Machine-learning estimates, not calculations

Calculations on the ruthenium aluminide (100) [Pm-3m]/yttrium fluoride (010) [Pnma] interface with ML-estimated r²SCAN+rVV10 (remark: this method failed a lab check: work of separation) yield a work of separation of 0.66 J/m². With ML-estimated r²SCAN+rVV10, we obtain for the Ni3Ge(100) [Pm-3m]/tantalum diboride (10-12) [P6/mmm] interface a work of separation of 5.26 J/m². Calculations on the Sr3Ti2O7(001) [I4/mmm]/potassium chloride (100) [Fm-3m] interface with ML-estimated r²SCAN+rVV10 yield a work of separation of 0.34 J/m². Calculations on the Pd3Sn(110) [Pm-3m]/scandium monosilicide (111) [Cmcm] interface with ML-estimated r²SCAN+rVV10 yield a work of separation of 3.22 J/m². Calculations on the Pt2Ge(11-21) [P-62m]/ruthenium diphosphide (010) [Pnnm] interface with ML-estimated r²SCAN+rVV10 (remark: this method failed a lab check: work of separation) yield a work of separation of 2.76 J/m². With ML-estimated r²SCAN+rVV10, we obtain for aluminum(001) on zirconium monosilicide (210) (remark: this method has passed no lab check, and failed one on pairs that react) a work of separation of 2.32 J/m². With ML-estimated r²SCAN+rVV10, we obtain for the cobalt(100) [Fm-3m]/indium monoselenide (0001) [P-6m2] interface (remark: this method failed a lab check: work of separation) a work of separation of 1.1 J/m². Calculations on the Nb3Se4(10-10) [P63/m]/hafnium ditelluride (0001) [P-3m1] interface with ML-estimated r²SCAN+rVV10 yield a work of separation of 0.79 J/m². Calculations on the pentamolybdenum trisilicide (110) [I4/mcm]/indium(001) [I4/mmm] interface with ML-estimated r²SCAN+rVV10 yield a work of separation of 2.38 J/m². With ML-estimated r²SCAN+rVV10, we obtain for the Ir3Si(101) [I4/mcm]/tantalum monoboride (001) [Cmcm] interface a work of separation of 5.16 J/m². Calculations on R-3m KErS2(0001) on R-3 CrI3(0001) with ML-estimated r²SCAN+rVV10 yield a work of separation of 0.26 J/m². Calculations on the niobium arsenide (001) [I41md]/platinum(100) [Fm-3m] interface with ML-estimated r²SCAN+rVV10 yield a work of separation of 5.26 J/m².